Calculated results with some random noise added

Calculations on substitutional Si on the Hf sublattice paired with Si at a Hf site in hafnon (HfSiO4) with approximate HSE06 (remark: some electrons of Si_Hf–Si_Hf(-4) may be the host's own; Si_Hf–Si_Hf(-4) may not be converged) yield a defect-pair binding energy for Si_Hf(-2) + Si_Hf(-2) → Si_Hf–Si_Hf(-4) of 0.68 eV.

Calculations on the N_i defect with one N atom in an interstitial position as its nearest neighbour in baddeleyite-type HfO2 with approximate HSE06 (remark: N_i–N_i(-6) can rearrange into a lower defect; N_i–N_i(-6) is lower with its parts further apart; the host may rearrange around N_i–N_i(-6); N_i–N_i(-6) may not be converged; N_i(-3) can rearrange into a lower defect; the host may rearrange around N_i(-3); N_i can rearrange into a lower defect) yield a binding energy (positive if they attract) (N_i(-3) + N_i(-3) → N_i–N_i(-6)) of -1.08 eV.